rhombohedral Mg<sub>2</sub>ScTaO<sub>6</sub> (space group No. 146)
functional: ML-DFT-r2SCAN
electronic part of the relative permittivity at the r²SCAN level: 4.0

monoclinic SrFe<sub>2</sub>Sb<sub>2</sub>O<sub>8</sub> (space group No. 14)
functional: ML-r2SCAN+U and HSE06
electronic dielectric constant: 3.7

monoclinic Li<sub>2</sub>P<sub>2</sub>Se<sub>6</sub> (space group No. 12)
functional: ML-DFT-r2SCAN
electronic part of the relative permittivity at the r²SCAN level: 6.2

monoclinic Pr<sub>2</sub>CoRuO<sub>6</sub> (space group No. 14)
functional: ML-r2SCAN+U and HSE06
electronic dielectric constant: 5.4

triclinic RuS<sub>3</sub>Cl<sub>8</sub> (space group No. 2)
functional: ML-r2SCAN and r2SCAN+rVV10
electronic dielectric constant: 4.0

trigonal KNiFO<sub>6</sub> (space group No. 149)
functional: ML-DFT-r2SCAN
electronic dielectric constant: 4.1

orthorhombic Li<sub>2</sub>BeGeS<sub>4</sub> (space group No. 20)
functional: ML-r2SCANh
electronic dielectric constant: 4.4

FrCuCoS2 (space group I-4m2)
functional: ML-HSEsol
electronic dielectric constant: 5.6